Ir2Ru3Sn5 in Ibam
functional: ML-r2SCAN
intraband plasma frequency: 1.70 eV

P63/mmc InGaO3(10-12) on F-43m BAs(100)
functional: ML-r²SCAN+rVV10
remark: this method failed a lab check
work of separation (WoS): 2.54 J/m2

Ga0.875Al0.125As/AlP0.6875As0.3125 interface, pseudomorphic on Zn0.75Cd0.25Se(001)
functional: ML-HSE06 + spin-orbit coupling
remark: this method failed a lab check
band offset VBM(first layer) − VBM(second layer): 0.68 eV

Ga0.5625Al0.4375As/AlSb0.625As0.375 interface, pseudomorphic on AlAs0.875Sb0.125(110)
functional: ML-HSE06 + spin-orbit coupling
remark: this method failed a lab check
band offset CBM(second layer) − CBM(first layer): -0.22 eV